* GeS5Y2 (P21/c): ML-r²SCAN first-order pressure coefficient of the electronic gap -11 meV/GPa
* CaSrVF6 (P-31c): ML-r2SCAN+U first-order pressure coefficient of the electronic gap 12 meV/GPa
* Mg17Ni18O36Rh (C2/c): ML-r2SCAN+U first-order pressure coefficient of the electronic gap -3 meV/GPa
* AgC4Ca3O12 (C2): ML-r²SCAN first-order pressure coefficient of the electronic gap 14 meV/GPa
* Ba4LaO18Sr2W3Y2 (P-1): ML-r2SCAN+U first-order pressure coefficient of the electronic gap -7 meV/GPa
* GeSb2Sr5 (Pnma): ML-r2SCAN+rVV10 first-order pressure coefficient of the electronic gap -35 meV/GPa
* C6H4N2O7 (P21): ML-r²SCAN first-order pressure coefficient of the electronic gap -61 meV/GPa
* C12H33F12N6NaO12Si2 (P-1): ML-r2SCAN+rVV10 first-order pressure coefficient of the electronic gap -10 meV/GPa
* Ga3O7SmSr (Cmm2): ML-r²SCAN (remark: 4f levels left out) first-order pressure coefficient of the electronic gap 24 meV/GPa
* LaS2Se2V (P-1): ML-r2SCAN+rVV10 first-order pressure coefficient of the electronic gap -69 meV/GPa
* Cd2S3Zn (Imm2): ML-r2SCAN+rVV10 first-order pressure coefficient of the electronic gap 40 meV/GPa
* Cs2F4Ni (I4/mmm): ML-r2SCAN+U first-order pressure coefficient of the electronic gap 15 meV/GPa
* La2Sb2O7Cl2 (C2/m): ML-r²SCAN first-order pressure coefficient of the electronic gap 55 meV/GPa
* K2NaErBr6 (Fm-3m): ML-r2SCAN+rVV10 (remark: 4f levels left out) first-order pressure coefficient of the electronic gap -33 meV/GPa
* N4Sr4Ti (P-43n): ML-r2SCAN+rVV10 first-order pressure coefficient of the electronic gap 28 meV/GPa
* Cl4H14N2O6P18 (P-1): ML-r2SCAN+rVV10 first-order pressure coefficient of the electronic gap -100 meV/GPa
* TlCuGe3AsO10 (Pm): ML-r²SCAN first-order pressure coefficient of the electronic gap 9 meV/GPa
* Ca2NbO6Y (I-42m): ML-r²SCAN first-order pressure coefficient of the electronic gap 12 meV/GPa
* CrLi4O6Sb (C2): ML-r2SCAN+U first-order pressure coefficient of the electronic gap 24 meV/GPa
* CsGdS2 (P63/mmc): ML-r2SCAN+rVV10 first-order pressure coefficient of the electronic gap -35 meV/GPa
* C3H7ClBrN (P21/c): ML-r2SCAN+rVV10 first-order pressure coefficient of the electronic gap 36 meV/GPa
* MgNb3O24P6 (P1): ML-r2SCAN+U first-order pressure coefficient of the electronic gap 14 meV/GPa
* H2NaO8P2Y (Cc): ML-r²SCAN first-order pressure coefficient of the electronic gap 79 meV/GPa